Rough figures, taken from calculations and perturbed at random

baddeleyite-type HfO2, Sc at a site normally held by Hf as a nearest neighbour of a single Cu interstitial by approximate HSE06 → binding energy associated with Sc_Hf(-1) + Cu_i(-1) → Sc_Hf–Cu_i(-2) -0.48 eV